Surrogate-model predictions

- CaF2 [Fm-3m], In on Ca's site next to Nb on Ca's site: estimated HSE06 binding energy (positive if they attract) (In_Ca(-1) + Nb_Ca(-1) → In_Ca–Nb_Ca(-2)) 0.42 eV
- wurtzite aluminum nitride, As–Ga defect pair (As_N–Ga_Al): surrogate HSE06 (remark: shallow levels aren't counted) transition level above valence band (+2/+1) 0.72 eV
- quartz (silica) [P3_221], Mg–Cu defect pair (Mg_Si–Cu_i): ML-HSE06 binding energy (positive if they attract) (between neutral defects) 7.02 eV
- tetragonal SrTiO3 [I4/mcm], In on Ti's site next to interstitial C: ML-estimated HSE06 (remark: shallow levels aren't counted) transition level above valence band (0/-1) 2.89 eV